Values estimated by a neural network (not calculations):

Formula, Method, Remark, Estimated E_Tauc [eV]
amorphous Hf30La29Ti28C13 oxide, ML-r2SCAN with HSE06's shift, a learned potential made the glass; this method failed a lab check, 4.5
amorphous Ta66Bi34 oxide, ML-r2SCAN with HSE06's shift, a learned potential made the glass; this method failed a lab check, 4.2
non-crystalline Si40B34Se17Te9, ML-r2SCAN with HSE06's shift, a learned potential made the glass; this method failed a lab check, 1.5
non-crystalline As40Se36Sb24, ML-r2SCAN with HSE06's shift, a learned potential made the glass; this method failed a lab check, 0.9
amorphous Si59K22Sr13B6 oxide, ML-r2SCAN with HSE06's shift, a learned potential made the glass; this method failed a lab check, 6.1
amorphous Ga68Ta32 oxide, ML-r2SCAN with HSE06's shift, a learned potential made the glass; this method failed a lab check, 4.7
non-crystalline W0.45Sr0.36Si0.19O1.02N0.71, ML-r2SCAN with HSE06's shift, a learned potential made the glass; this method failed a lab check, 3.6
amorphous Hf50Al31B19 oxide, ML-r2SCAN with HSE06's shift, a learned potential made the glass; this method failed a lab check, 5.8
non-crystalline Se46Ge42S12, ML-r2SCAN with HSE06's shift, a learned potential made the glass; this method failed a lab check, 1.3
non-crystalline Sb56S21Se13In10, ML-r2SCAN with HSE06's shift, a learned potential made the glass; this method failed a lab check, 0.4
non-crystalline Ta2O5-HfO2 (molar ratio 60:40), ML-r2SCAN with HSE06's shift, a learned potential made the glass; this method failed a lab check, 4.7
amorphous Zr55Pb45 oxide, ML-r2SCAN with HSE06's shift, a learned potential made the glass; this method failed a lab check, 3.3